cubic ZnFe2O4(100) on a tetragonal AlGaAs2(100) [zincblende (110)] substrate, fit 4 by ML-r2SCAN+rVV10 (remark: this method failed a lab check) -> work of interfacial separation 2.02 J m⁻²
cubic Sc2O3(110) on a cubic BaF2(111) substrate by ML-r2SCAN+rVV10 (remark: this method failed a lab check) -> work of interfacial separation 0.98 J m⁻²
cubic Ta3Al2C(100) on a β-W(110) substrate by ML-r2SCAN+rVV10 (remark: this method failed a lab check) -> work of interfacial separation 5.80 J m⁻²
L12 HfIr3(110) on a half-Heusler YNiSb(110) substrate by ML-r2SCAN+rVV10 (remark: this method failed a lab check) -> work of interfacial separation 3.74 J m⁻²
hexagonal BN(0001) on a monoclinic PbTi3O7(100) substrate by ML-r2SCAN+rVV10 (remark: this method failed a lab check) -> work of interfacial separation 0.32 J m⁻²
trigonal BaMg2Sb2(10-11) on a tetragonal ZnGeAs2(100) substrate by ML-r2SCAN+rVV10 (remark: this method failed a lab check) -> work of interfacial separation 0.69 J m⁻²
fcc Pb(110) on a hexagonal YB2(11-20) substrate by ML-r2SCAN+rVV10 (remark: this method failed a lab check) -> work of interfacial separation 1.66 J m⁻²
cubic Ba2MgWO6(111) on an orthorhombic Ca3SiO(100) substrate by ML-r2SCAN+rVV10 (remark: this method failed a lab check) -> work of interfacial separation 1.68 J m⁻²
orthorhombic Ir2Si(010) on a trigonal SiO2(01-11) substrate, fit 2 by ML-r2SCAN+rVV10 (remark: this method failed a lab check) -> work of interfacial separation 1.63 J m⁻²
chalcopyrite-type CuPN2(101) on a cubic Si(110) substrate by ML-r2SCAN+rVV10 (remark: this method failed a lab check) -> work of interfacial separation 2.75 J m⁻²
cubic Ca(100) on a cubic AgBr(100) substrate by ML-r2SCAN+rVV10 (remark: this method failed a lab check) -> work of interfacial separation 1.93 J m⁻²
hexagonal SrAgP(10-14) on a cubic ZrO2(110) substrate by ML-r2SCAN+rVV10 (remark: this method failed a lab check) -> work of interfacial separation 1.18 J m⁻²
I-42d CuInSe2(110) on Pm-3m SrTiO3(100), fit 2 by ML-r2SCAN+rVV10 (remark: this method failed a lab check) -> work of interfacial separation 0.67 J m⁻²
Fd-3m LaRh2(100) on P63/mmc MoS2(0001) by ML-r2SCAN+rVV10 (remark: this method failed a lab check) -> work of interfacial separation 1.47 J m⁻²
tetragonal Sn(110) on an orthorhombic CuTe(001) substrate by ML-r2SCAN+rVV10 (remark: this method failed a lab check) -> work of interfacial separation 0.40 J m⁻²
orthorhombic PdF4(100) on a TiO2(100) [P4_2/mnm] substrate by ML-r2SCAN+rVV10 (remark: this method failed a lab check) -> work of interfacial separation 1.22 J m⁻²
P-3m1 ZrTe2(0001) on Pm-3m TiIr3(111) by ML-r2SCAN+rVV10 (remark: this method failed a lab check) -> work of interfacial separation 1.54 J m⁻²
P-4m2 CdZnTe2(100) [zincblende (110)] on I41md NbAs(001) by ML-r2SCAN+rVV10 (remark: this method failed a lab check) -> work of interfacial separation 2.27 J m⁻²
cubic Li3Sb(100) on a hexagonal Co(10-10) substrate by ML-r2SCAN+rVV10 (remark: this method failed a lab check) -> work of interfacial separation 1.97 J m⁻²
hexagonal Zr5Ge3(0001) on an orthorhombic KO(110) substrate, fit 3 by ML-r2SCAN+rVV10 (remark: this method failed a lab check) -> work of interfacial separation 3.16 J m⁻²
tetragonal Si3Ge(210) [diamond structure (310)] on a rhombohedral Ti5Al2C3(0001) substrate by ML-r2SCAN+rVV10 (remark: this method failed a lab check) -> work of interfacial separation 3.85 J m⁻²
tetragonal Ba3TiS5(001) on a hexagonal Ho(10-11) substrate, fit 3 by ML-r2SCAN+rVV10 (remark: this method failed a lab check) -> work of interfacial separation 1.55 J m⁻²
A15 Nb3Te(110) on an orthorhombic InGaN2(100) [wurtzite (11-20)] substrate by ML-r2SCAN+rVV10 (remark: this method failed a lab check) -> work of interfacial separation 3.76 J m⁻²
cubic YZn(110) on a hexagonal MoSe2(0001) substrate by ML-r2SCAN+rVV10 (remark: this method failed a lab check) -> work of interfacial separation 1.04 J m⁻²
Pm-3m LaMg(110) on P-1 CaGe2O5(010) by ML-r2SCAN+rVV10 (remark: this method failed a lab check) -> work of interfacial separation 3.04 J m⁻²
rhombohedral Ni3S2(10-11) on a hexagonal Ba4Ta2O9(0001) substrate by ML-r2SCAN+rVV10 (remark: this method failed a lab check) -> work of interfacial separation 0.37 J m⁻²
cubic MgAl2O4(110) on a X1-La2SiO5(100) substrate by ML-r2SCAN+rVV10 (remark: this method failed a lab check) -> work of interfacial separation 1.56 J m⁻²
tetragonal Sr4P2O(001) on a tetragonal SnO2(100) substrate, fit 3 by ML-r2SCAN+rVV10 (remark: this method failed a lab check) -> work of interfacial separation 1.24 J m⁻²
orthorhombic Pb3O4(100) on a tetragonal BaNb4O6(001) substrate by ML-r2SCAN+rVV10 (remark: this method failed a lab check) -> work of interfacial separation 1.57 J m⁻²
tetragonal Ba2ZnN2(110) on a cubic CdS(100) substrate, fit 2 by ML-r2SCAN+rVV10 (remark: this method failed a lab check) -> work of interfacial separation 1.12 J m⁻²
Fm-3m ThGe(100) on F-43m NbFeSb(110) by ML-r2SCAN+rVV10 (remark: this method failed a lab check) -> work of interfacial separation 2.47 J m⁻²
tetragonal InGaSb2(100) [zincblende (110)] on a rock-salt MgO(100) substrate by ML-r2SCAN+rVV10 (remark: this method failed a lab check) -> work of interfacial separation 0.30 J m⁻²